crystal; space group; functional; remark; κL,min [W/(m K)]
Cu3In; I4/mmm; ML-r²SCAN; probably metallic, and in good metals electrons carry most of the heat; 0.77
ZrTa₂Al₄; I4/mmm; ML-r²SCAN; probably metallic, and in good metals electrons carry most of the heat; 1.1
ZrLa₂Zn₃; P4/mmm; ML-r²SCAN; probably metallic, and in good metals electrons carry most of the heat; 0.55
Sr₁₀Sn₂Te₉S₃; C222; ML-r2SCAN+rVV10; -; 0.43